These calculated values have been blurred a little, so none is exact.

Using approximate HSE06 with spin–orbit coupling, we find that the hole barrier from the first layer into the second for the AlAs0.6875P0.3125–GaP heterointerface grown on GaP(001) is -0.22 eV.
[approximate HSE06 with spin–orbit coupling] The segregation energy from the bulk for substitutional S on Si site 8 of plane 4, with 4 Si nearest neighbors, in wide sample 7 of an amorphous Ti0.50Si0.50 contact to Si is -0.8 eV.
Evaluating the binding energy (positive if they attract) (between neutral defects) for B on Si's site next to F on O's site in HfSiO4 (I41/amd) with approximate DFT-HSE06 gives 6.14 eV.
Approximate DFT-HSE06 | the tungsten-vacancy pair (WHf–VZr) in hafnium zirconate (Pc, an ordered alloy) (remark: v_Zr(0) can rearrange into a lower defect; the host may rearrange around v_Zr(0); v_Zr can rearrange into a lower defect; a level of W_Hf–v_Zr may be missing) | binding energy (positive if they attract) (between neutral defects) | 4.7 eV
The approximate DFT-r2SCAN result for the free energy of segregation to grain boundaries of the N impurity in Ru at T = 400 K is about -1.4 eV.
Modelling Sn migration by the interstitial mechanism in SiGe (F-43m, ordered zinc-blende, charge +2) (remark: In r2SCAN, at the highest saddle, a mostly empty level lies below the host's valence edge, so the defect may not quite hold this charge there; At the highest saddle the closed shell isn't the lowest electronic state) with approximate DFT-HSE06, one finds that the migration barrier (in all three dimensions) is 2.1 eV.
In this work, the conduction offset (film less substrate) for the La2Sn2O7(100) (Fd-3m)/CaMoO4(001) (I41/a) heterojunction at the approximate r²SCAN+rVV10 with HSE06 band edges level is about 1.01 eV.
Our approximate r²SCAN+rVV10 with HSE06 band edges estimate of the conduction offset (film less substrate) for Pnma TcP3(100) on P-6m2 InSe(0001) is about -0.45 eV.
The value we adopt for the approximate HSE06 with spin–orbit coupling electron barrier from the first layer into the second of the Ge–Al0.625Ga0.375P0.75Sb0.25 heterointerface grown on Ge(110) (remark: this method failed a lab check: barrier for electrons) is -0.07 eV.
